Rough figures, taken from calculations and perturbed at random.

Estimated E_seg per defect for a Σ5(310) Co GB with C_i at site 1 (approximate r2SCAN (VASP, cutoff ev: 450, mesh ang: 32)): -1.11 eV.
Result for migration of the Re(Au)–V(Au) pair in fcc gold, approximate r2SCAN meta-GGA level, ΔE_m for 3D migration: about 0.96 eV.
For SrTe (100) [Fm-3m]/AlF3 (10-14) [R-3c], the approximate r2SCAN+rVV10 with HSE06 band edges E_c(SrTe) - E_c(AlF3) is about -1.3 eV.
Within the approximate r2SCAN meta-GGA approximation, the impurity segregation energy (interface minus bulk Si0.75Ge0.25) for an interstitial Cl atom at the Si0.75Ge0.25-on-Si(001) interface (0.84·10¹⁴ at./cm²) (remark: the alloy is an ordered stand-in) takes the value 0.0 eV.
